Surrogate-model predictions

orthorhombic CuSbS2(001)/monoclinic As2Te3(001) | ML-r²SCAN+rVV10 | W_sep: 0.35 J/m2
tetragonal Ta2Ni(110)/tetragonal MoSi2(101) | ML-r²SCAN+rVV10 | W_sep: 5.01 J/m2